Estimates for ideal, clean interfaces

1. Fd-3m YRh2(110) on P42/nmc HfO2(100): ML-r2SCAN+rVV10 (remark: this method failed a lab check: work of separation) ideal work of separation 2.27 J/m²
2. WN (101̄0)/RuAs₂ (101): ML-r2SCAN+rVV10 (remark: this method failed a lab check: work of separation) ideal work of separation 1.09 J/m²